Machine-learning estimates, not calculations

Task: estimate the estimated r2SCAN+rVV10 result for F-43m BAs(110) on P42/mnm MgSb2O6(101).
Answer: work of separation 1.61 J/m2

Task: estimate the estimated r2SCAN+rVV10 result for rhombohedral Bi(0001) deposited on rhombohedral CaSnF6(01-12) (remark: this method failed a lab check: work of separation).
Answer: work of separation 0.3 J/m2

Q: What does estimated r2SCAN+rVV10 give for hexagonal ZnO(10-10) deposited on cubic ZnS(100)?
A: The work of separation is 1.17 J/m2.

Task: estimate the estimated r2SCAN+rVV10 result for P6/mmm VB2(10-12) on P-4m2 CdZnTe2(100) [zincblende (110)] (remark: this method failed a lab check: work of separation).
Answer: work of separation 1.57 J/m2

Task: estimate the estimated r2SCAN+rVV10 result for rhombohedral Th3N4(0001) deposited on trigonal HfSe2(0001).
Answer: work of separation 0.59 J/m2

Q: What does estimated r2SCAN+rVV10 give for rhombohedral PdCoO2(0001) deposited on trigonal HfTe2(0001)?
A: The work of separation is 2.1 J/m2.

Q: What does estimated r2SCAN+rVV10 give for hexagonal WC(11-20) deposited on orthorhombic CuSe2(010)?
A: The work of separation is 2.4 J/m2.

Q: What does estimated r2SCAN+rVV10 give for tetragonal Nb3Si(100) deposited on hexagonal YSi2(10-11)?
A: The work of separation is 2.79 J/m2.

Q: What does estimated r2SCAN+rVV10 give for rhombohedral Y6WO12(01-12) deposited on orthorhombic Ca3GeO(121)?
A: The work of separation is 1.41 J/m2.

Q: What does estimated r2SCAN+rVV10 give for orthorhombic Nb5B6(010) deposited on tetragonal BiOI(001) (remark: this method failed a lab check: work of separation)?
A: The work of separation is 1.04 J/m2.

Q: What does estimated r2SCAN+rVV10 give for Pt(111) on ZrO2(111) (baddeleyite structure) (remark: this method failed a lab check: a work of adhesion's change between two substrates)?
A: The work of separation is 1.24 J/m2.

Q: What does estimated r2SCAN+rVV10 give for cubic RuAl(110) deposited on tetragonal Mo2N(101)?
A: The work of separation is 4.75 J/m2.

Task: estimate the estimated r2SCAN+rVV10 result for hexagonal TaS2(0001) deposited on hexagonal Na3As(0001) (remark: this method failed a lab check: work of separation).
Answer: work of separation 0.92 J/m2

Q: What does estimated r2SCAN+rVV10 give for cubic Nb3Au(100) deposited on hexagonal Sr(10-10)?
A: The work of separation is 2.15 J/m2.

Q: What does estimated r2SCAN+rVV10 give for Ag(001) on top of AlN(11−20) (remark: this method failed its lab check)?
A: The work of separation is 1.19 J/m2.

Q: What does estimated r2SCAN+rVV10 give for I41md NbP(001) on I4/mmm Sm2O2Te(101) (remark: this method failed a lab check: work of separation)?
A: The work of separation is 2.05 J/m2.

Task: estimate the estimated r2SCAN+rVV10 result for tetragonal MgSiAs2(110) deposited on orthorhombic InOF(100).
Answer: work of separation 2.46 J/m2

Q: What does estimated r2SCAN+rVV10 give for R-3m PtCoO2(0001) on Fm-3m NiSi2(111)?
A: The work of separation is 5.5 J/m2.

Task: estimate the estimated r2SCAN+rVV10 result for P63/mmc Ti2AlC(0001) on Pm-3m MgPd(100).
Answer: work of separation 4.09 J/m2

Q: What does estimated r2SCAN+rVV10 give for trigonal HfS2(0001) deposited on rhombohedral BiI3(0001)?
A: The work of separation is 0.19 J/m2.

Task: estimate the estimated r2SCAN+rVV10 result for cubic Cu(111) deposited on orthorhombic RuAl2(111) (remark: this method failed a lab check: work of separation).
Answer: work of separation 2.99 J/m2

Q: What does estimated r2SCAN+rVV10 give for hexagonal NiAs(10-11) deposited on monoclinic BaBiO3(111) (remark: this method failed a lab check: work of separation)?
A: The work of separation is 1.57 J/m2.

Q: What does estimated r2SCAN+rVV10 give for Mg(0001) on top of brookite-structured TiO2(110) (remark: this method failed a lab check: a work of adhesion's change between two substrates)?
A: The work of separation is 1.45 J/m2.

Q: What does estimated r2SCAN+rVV10 give for C2/m MgMoO4(110) on P42/mnm GeO2(101)?
A: The work of separation is 1.07 J/m2.